Estimated by a model fitted to DFT

When P atom at an interstitial site with charge -1 in Ga2O3 (β-phase) is calculated with ML-predicted r2SCAN, the energy barrier for diffusion (excluding formation) is 0.93 eV. When the Ti_Hf substitutional defect directly beside one Na atom in an interstitial position in ferroelectric orthorhombic HfO2 is calculated with estimated HSE06, the reaction energy gain for Ti_Hf(0) + Na_i(+1) → Ti_Hf–Na_i(+1) is 0.35 eV. We ran ML-predicted HSE06 on a nearest-neighbor pair of Hf in place of one Al atom and As in place of one Al atom in α-Al2O3 and found that its charge-conserving binding energy for As_Al(-2) + Hf_Al(+1) → As_Al–Hf_Al(-1) is 2.06 eV. We ran surrogate HSE06 on a complex of Mn at an interstitial site and a single Li interstitial at nearest-neighbour separation in cuprite Cu2O (remark: shallow levels aren't counted) and found that its (+2/+1) level measured from the valence band maximum is 0.95 eV. When the +3 state of interstitial La atoms in ZnTe (F-43m) (zinc-blende) is calculated with ML-estimated r2SCAN, the kinetic barrier to long-range diffusion is 1.26 eV. We ran estimated HSE06 on bromine substituting for antimony paired with zinc on the gallium site in zinc-blende GaSb and found that its pair binding energy (Br_Sb(+2) + Zn_Ga(-1) → Br_Sb–Zn_Ga(+1)) is 0.76 eV. When a pair made of substitutional As and vanadium at an interstitial site in silicon-I is calculated with ML-predicted HSE06 hybrid DFT (remark: shallow levels aren't counted), the (2+/+) double donor level above the valence band is 0.54 eV. When Cd on the Al site next to substitutional Zr on the Al sublattice in wurtzite AlN is calculated with ML-estimated HSE06, the Fermi-level-dependent binding energy at the conduction band's bottom is -0.15 eV. When substitutional Al on the Ge site directly beside the Te_Ge substitutional defect in Ge-I is calculated with ML-estimated HSE06, the binding energy (positive if they attract) (Fermi level at the conduction band's bottom) is 0.84 eV. We ran surrogate r2SCAN on N-site Ru with an adjacent N vacancy in TiN (rock-salt) and found that its migration enthalpy is 3.76 eV. When Sr in place of one In atom next to a Zn_In substitution in bixbyite In2O3 is calculated with ML-predicted HSE06 (remark: shallow levels aren't counted), the ε(0/-1) − E_V is 1.26 eV. When a nearest-neighbor pair of substitutional tantalum on the indium sublattice and lanthanum on the gallium site in CuAu-I ordered InGaAs2 (P-4m2) (an ordered alloy) is calculated with ML-HSE06, the binding energy with pair and constituents neutral is 0.15 eV.